{"formula": "ScHfPdAu", "sg": "F-43m", "xc": "ML-r²SCAN", "plasma frequency [eV]": 5.37}
{"formula": "Al0.25Ga0.75N/In0.125Al0.375Ga0.5N on Al0.1875Ga0.8125N(10−10)", "xc": "ML-HSE06 + SOC", "remark": "this method failed a lab check", "hole barrier from the first layer into the second [eV]": -0.07}
{"formula": "a-Ga0.23As0.45Te0.32", "xc": "ML-r2SCAN+rVV10", "remark": "a learned potential made the glass", "Young's modulus [GPa]": 30.9}
{"formula": "C2/c Pd5B2(11-1) on top of Pn-3m Cu2O(111)", "xc": "ML-r2SCAN+rVV10 with HSE06 band edges", "remark": "this method failed a lab check", "electron barrier [eV]": 1.01}
{"formula": "monoclinic Co2Sb3Ge(001) surface", "sg": "P2_1", "xc": "ML-RPBE", "adsorption energy of H by RPBE [eV]": -0.02}
{"formula": "triclinic RbSbClF3(100) surface", "sg": "P-1", "case": "from the bulk band edges", "xc": "ML-HSE", "ionization potential [eV]": 7.05}
{"formula": "Pm-3m FeCo(110) on top of F-43m InSb(110)", "xc": "ML-r2SCAN+rVV10 with HSE06 band edges", "remark": "this method failed a lab check", "electron barrier [eV]": -0.38}
{"formula": "Cr4Ga6CuNiSe9", "sg": "F-43m", "xc": "ML-r²SCAN", "formation energy [eV per atom]": -0.48}
{"formula": "AuCu/N-terminated diamond(110) interface", "xc": "ML-r²SCAN", "interface energy [J/m²]": 5.07}
{"formula": "KTa0.5Sb0.5O3–PbZr0.25Ti0.75O3 heterointerface grown on Ba0.5Sr0.5HfO3(001)", "xc": "an ML model of a dielectric-dependent hybrid + SOC", "remark": "this method failed a lab check", "electron barrier from the first layer into the second [eV]": -0.80}
{"formula": "Rb4Li2AgHCl12", "sg": "P21/c", "xc": "ML-r2SCAN+rVV10", "hole mass [m_e]": 5.7}
{"formula": "tetragonal BaMg2Al2Te4Se2", "sg": "I4", "xc": "ML-HSE", "estimated band gap [eV]": 2.86}